Estimated by a model fitted to DFT

crystal & method & remark & work of separation [J/m²] \\
\hline
CsPbBr3 (100) [Pm-3m] with a PaAs (100) [Fm-3m] overlayer & ML-predicted r2SCAN+rVV10 & this method failed a lab check: work of separation & 1.1 \\
Si (110) [Fd-3m] with a Nb3B4 (001) [Immm] overlayer & ML-predicted r2SCAN+rVV10 & this method failed a lab check: work of separation & 3.88 \\
Pm-3m RuAl(110) on Fm-3m BaF2(110) & ML-predicted r2SCAN+rVV10 & this method failed a lab check: work of separation & 0.67 \\
Sb2Se3 (100) [Pnma] with a ThP (100) [Fm-3m] overlayer & ML-predicted r2SCAN+rVV10 & this method failed a lab check: work of separation & 1.06 \\
Nb2GaC (0001) [P63/mmc] with a Cr3C (011) [Pnma] overlayer & ML-predicted r2SCAN+rVV10 & - & 5.2 \\
Pm-3n Nb3Te(110) on P63/mmc Mo2GaC(0001) & ML-predicted r2SCAN+rVV10 & - & 4.92 \\
AgMg (110) on ScPO4 (100) & ML-predicted r2SCAN+rVV10 & this method failed a lab check: a work of adhesion's change between two substrates & 0.78 \\
YI3 (0001) [R-3] with a TlBiTe2 (0001) [R-3m] overlayer & ML-predicted r2SCAN+rVV10 & - & 0.19 \\
BaZrO3 (100) [Pm-3m] with an AuSn4 (110) [Ccce] overlayer & ML-predicted r2SCAN+rVV10 & this method failed a lab check: work of separation & 0.71 \\
ZnP2 (001) [P43212] with an In (110) [I4/mmm] overlayer & ML-predicted r2SCAN+rVV10 & this method failed a lab check: work of separation & 0.74 \\
Fm-3m ErAs(100) on P42/mnm GeO2(100) & ML-predicted r2SCAN+rVV10 & this method failed a lab check: work of separation & 0.9 \\
CuS (0001) [P63/mmc] with a ScSi (010) [Cmcm] overlayer & ML-predicted r2SCAN+rVV10 & - & 2.43 \\
Ti3SiC2 (0001) [P63/mmc] with a TaAs2 (10-1) [C2/m] overlayer & ML-predicted r2SCAN+rVV10 & - & 3.42 \\
Pm-3m RuAl(100) on P-6m2 NbN(10-11) & ML-predicted r2SCAN+rVV10 & - & 5.07 \\
FeRh (100) [Pm-3m] with a RuAl (110) [Pm-3m] overlayer & ML-predicted r2SCAN+rVV10 & - & 4.11 \\
ZnAl2Se4 (100) [I-4] with a CaGeN2 (001) [I-42d] overlayer & ML-predicted r2SCAN+rVV10 & - & 1.47 \\